Neural-network predictions for known or invented materials (not first-principles results):

Crystal	Functional	Remark	E [GPa]
a-Zr0.62Mg0.24Si0.14O1.76	ML-r2SCAN+rVV10	a learned potential made the glass	127